Values estimated by a neural network for possibly hypothetical materials:

[ML-HSE06 + spin-orbit coupling] Hg0.125Mg0.875S0.1875Se0.5Te0.3125/MgTe heterostructure (substrate: CdTe(001)) (remark: this method failed a lab check): electron barrier from the first layer into the second = 1.03 eV
[ML-HSE06 + spin-orbit coupling] In0.3125Ga0.6875As0.75Sb0.25/In0.5625Al0.4375As heterostructure (substrate: Al0.6875Ga0.3125Sb(110)) (remark: this method failed a lab check): electron barrier from the first layer into the second = 0.34 eV
[ML-HSE06 + spin-orbit coupling] Si0.5625Ge0.4375/Si0.1875Ge0.8125 heterostructure (substrate: Si0.4375Ge0.5625(110)) (remark: this method failed a lab check): electron barrier from the first layer into the second = 0.15 eV
[ML-HSE06 + spin-orbit coupling] In0.25Ga0.75As/In0.4375Al0.4375Ga0.125As heterostructure (substrate: In0.5Ga0.5As(001)) (remark: this method failed a lab check): electron barrier from the first layer into the second = 0.37 eV
[ML-HSE06 + spin-orbit coupling] In0.6875Ga0.3125As0.0625P0.9375/GaAs0.8125P0.1875 on InP(110) (remark: this method failed a lab check): electron barrier from the first layer into the second = -0.17 eV
[ML-HSE06 + spin-orbit coupling] In0.5625Ga0.4375As/In0.3125Ga0.6875Sb heterostructure (substrate: GaP(001)) (remark: this method failed a lab check): electron barrier from the first layer into the second = 0.09 eV
[ML-HSE06 + spin-orbit coupling] InAs0.375P0.625/GaAs0.75P0.25 heterostructure (substrate: Al0.625Ga0.375As(001)) (remark: this method failed a lab check): electron barrier from the first layer into the second = 0.44 eV
[ML-HSE06 + spin-orbit coupling] In0.125Al0.4375Ga0.4375Sb/In0.8125Al0.1875As heterostructure (substrate: GaSb(110)) (remark: this method failed a lab check): electron barrier from the first layer into the second = -1.11 eV
[ML-HSE06 + spin-orbit coupling] InAs/MgSe0.4375Te0.5625 on ZnTe(001) (remark: this method failed a lab check): electron barrier from the first layer into the second = 1.57 eV
[ML-HSE06 + spin-orbit coupling] GaAs0.3125P0.6875/Ga0.3125Al0.6875Sb0.375P0.625 heterostructure (substrate: GaP(001)) (remark: this method failed a lab check): electron barrier from the first layer into the second = -0.54 eV
[ML-HSE06 + spin-orbit coupling] ZnTe/Hg0.6875Mg0.3125S on ZnTe(001) (remark: this method failed a lab check): electron barrier from the first layer into the second = -1.58 eV
[ML-HSE06 + spin-orbit coupling] Hg0.5Zn0.5Te/Hg0.4375Cd0.5625Te heterostructure (substrate: In0.4375Ga0.5625Sb(001)) (remark: this method failed a lab check): electron barrier from the first layer into the second = -0.15 eV